# Approximate values from a learned model (not calculations)

Task: estimate the ML-r²SCAN result for the Ni(Zn) alloy at 800 K.
Answer: Gibbs energy of GB segregation -0.17 eV

Q: What does ML-r²SCAN with HSE06's shift give for amorphous Si0.72Ta0.28O0.736N0.936 (remark: a learned potential made the glass; this method failed a lab check)?
A: The predicted optical band gap (Tauc) is 3.55 eV.

Q: What does ML-r²SCAN give for La3Sn7 on In2AsP(001)?
A: The areal energy density of the interface is -0.15 J/m2.

Task: estimate the ML model of a dielectric-dependent hybrid + SOC result for the interface of La0.5Bi0.5Ga0.5Sc0.5O3 with Pb0.5Ba0.5TiO3 on a (001) SrZrO3 substrate (remark: this method failed a lab check).
Answer: CBO (second layer − the first layer) -1.20 eV

Q: What does ML-r²SCAN+rVV10 give for Sr3ON4 (I4/mmm)?
A: The K_0 is 84 GPa.

Q: What does ML-r²SCAN+rVV10 give for amorphous (ZnO)0.57(SiO2)0.22(WO3)0.21 (remark: a learned potential made the glass)?
A: The density is 5.13 g/cm³.

Task: estimate the ML-r²SCAN result for Sn4Ru4S13 (tin ruthenium sulfide) (Pmma, orthorhombic).
Answer: E_form -0.56 eV per atom

Task: estimate the ML-r²SCAN result for a (01-13)-oriented Cs3Tl2Ag3Te3S surface (P-3, trigonal).
Answer: surface energy σ 0.19 J/m2

Q: What does ML-r²SCAN give for the (21-31) surface of Sm3Fe5W3O21 (R3c)?
A: The surface energy σ is 1.06 J/m2.

Q: What does ML-r²SCAN+rVV10 give for In7GaP8 (indium gallium phosphide) (F-43m, cubic) (remark: without LO-TO splitting)?
A: The maximum zone-center phonon frequency (no LO-TO splitting) is 346 cm⁻¹.

Q: What does ML-r²SCAN+rVV10 with HSE06 band edges give for the Ni_Te defect in chalcopyrite AgInTe2 (under the most favorable growth conditions for the defect) (remark: further charges may be stable)?
A: The defect formation energy with E_F halfway between the VBM and CBM is 2.18 eV.

Q: What does ML-r²SCAN give for Lu2Zr3CoSi4 (P4/nmm)?
A: The E_form is -0.83 eV per atom.